Source of all values: a machine-learned model estimating the named method's output, not calculations or measurements. Some random noise has been added.

Q: What is the ML-predicted r2SCAN+rVV10 relaxed work of separation (cost per unit area of detaching the film, with the impurity on the more favourable face) for Ru(0001) on LiTaO3(10-10) (lithium niobate structure) with an amount of C equivalent to 0.79 ML trapped beneath the film (remark: this method failed a lab check: a work of adhesion's change between two substrates)? A: 1.7 J/m2.
Estimated segregation energy (dopant energy at the best interface site minus that inside the semiconductor) for one Zn atom in place of a host Ge atom sitting between the TaPd3 (relaxed from COD 1523443) film and the Ge(111) surface (remark: an idealized interface) (ML-predicted r2SCAN): about -1.3 eV.
In ML-predicted r2SCAN, the bulk-to-interface segregation energy associated with one C atom in place of a host Si atom at an interface site in the Yb/Si(111) stack (remark: an idealized interface) is about -0.4 eV.
For the nearest-neighbour configuration of a single Na interstitial and interstitial Hf in α-Al2O3, ML-predicted HSE06 gives the neutral binding energy (referenced to the two isolated neutral defects, positive if pairing is favoured) as about -0.2 eV.
Checked the ML-predicted r2SCAN segregation energy (minimum dopant energy over interface sites minus its energy within the semiconductor) for a single W interstitial at the Ge(110) face beneath a layer of Rh (fcc) (remark: an idealized interface) and got -4.1 eV.
Entry for a complex of one Sb atom in place of a host Ge atom and the Fe interstitial at nearest-neighbour separation in SiGe (F-43m) (remark: all defects neutral): ML-predicted HSE06 pairwise binding energy = about 0.2 eV.
The ML-predicted HSE06 number for the complex binding energy (sum of the two neutral formation energies minus that of the neutral pair) of a complex of a single Co atom replacing W and Re substituting for W at nearest-neighbour separation in monolayer WSe2 is 0.8 eV.
We consider the Ni_i defect sitting between the FeGe film and the Ge(001) surface (remark: an idealized interface), for which the ML-predicted r2SCAN dopant segregation energy (best interface site relative to the semiconductor interior, negative if the interface is preferred) is -1.49 eV.
The ML-predicted HSE06 value of the defect binding energy (pair and separate parts all uncharged, positive means bound) for one Co atom in an interstitial position with a single F atom replacing C as its nearest neighbour in 4H-SiC is 3.5 eV.
